Estimated by a model fitted to DFT

4H-SiC, N on Si's site next to W on Si's site
functional: estimated HSE06
binding energy (positive if they attract) (Fermi level at mid-gap): 0.46 eV

zinc-blende InP in F-43m, F on P's site next to a vacancy of P
functional: ML-predicted HSE06
binding energy (positive if they attract) (F_P(0) + v_P(+1) → F_P–v_P(+1)): 0.94 eV